Estimated by a model fitted to DFT

At the ML-r2SCAN+rVV10 level, Ru₂B₃(101̄1) covered by LaZn(100) shows a work of interfacial separation of 3.27 J/m².